{"formula": "Cs2KBi3Cl12", "sg": "C2/c, No. 15", "xc": "ML-DFT (r2SCAN)", "E_g (r2SCAN, no SOC) [eV]": 3.65}
{"formula": "W2C(101) covered by Pd(111)", "xc": "ML-r2SCAN+rVV10", "remark": "this method failed a lab check", "θ_c [°]": 0}